Estimates, from a fitted model

For each compound: ML-estimated formation enthalpy [eV atom⁻¹]; ML-estimated total thermal conductivity [W/(cm K)]; ML-estimated bulk modulus B [GPa]
MgK14NO11 is -1.49 0.0122 33.2
La3Se12Bi5 is -1.01 0.0063 47.6
Os0.6Ru0.4 is -0.03 1.00 376
iridium monophosphide is -0.60 0.177 238
Fe3(NbO4)2 is -2.24 0.0249 151
Li3GaSb2 is -0.52 0.0384 35.6
AuPb4 is -0.02 0.208 48.1
Cs2RuO3 is -1.48 0.0132 39.1
RbZnBr3 is -1.55 0.0053 13.5
ZnGaCo2 is -0.23 0.75 177
Sr2HfO4 is -3.54 0.0299 129
Rb2W15S19 is -0.73 0.0284 54
bismuth monochloride [P42/ncm, No. 138] is -0.64 0.0116 19.7
BaNa2O7P2 is -2.82 0.0142 48.9
Ba0.04Eu0.96O is -3.14 0.0224 107
Fe4Sb3 [I-43d, No. 220] is -0.04 0.0432 78
GaH4CN is -0.25 0.0274 14.0
Na3CN2 is -0.45 0.0382 36.9
Zr3Si is -0.63 0.066 115
Cs2Rb2TiI2Cl6 is -1.94 0.00345 11.9
B11Ni12Sc is -0.36 0.271 232
Ni1.27Mg1.73O4 is -2.00 0.065 167
Mo2Pt is -0.19 0.204 284
YRh2Al [Fm-3m] is -0.93 0.51 153
CsC is -0.02 0.0155 14.7
Sr2FeN3 is -0.81 0.0468 88
Fe0.34Mg0.66Sb2O4 is -1.79 0.0225 57
Mn2PtO4 is -1.54 0.0472 163
YO3 is -2.52 0.0381 130
YbPd2 is -0.84 0.204 133
Mn8Si41 is -0.13 0.095 135
Cs2AgGdBr6 is -1.86 0.00422 21.4